Machine-learning estimates, not calculations

According to surrogate HSE06, the Te_O-Li_i pair in monoclinic HfO2 (space group P21/c) has an equilibrium binding energy at mid-gap of 0.3 eV.